Machine-learning estimates, not calculations

Task: estimate the surrogate r2SCAN+rVV10 result for Cmcm TiSi2(001) on I4/m Ti5Se4(110).
Answer: interface separation energy 1.84 J m-2

Task: estimate the surrogate r2SCAN+rVV10 result for a Li (110) coating on NaTaO3 (001) (remark: this method failed a lab check: a work of adhesion's change between two substrates).
Answer: work of interfacial separation per unit area 1.39 J m-2

Task: estimate the surrogate r2SCAN+rVV10 result for monoclinic Ga2O3 (100) with a TmAu (110) overlayer (remark: this method failed a lab check: work of separation).
Answer: interface separation energy 1.59 J m-2

Task: estimate the surrogate r2SCAN+rVV10 result for Fm-3m NaF(100) on P21212 As2SO6(001).
Answer: interface separation energy 0.25 J m-2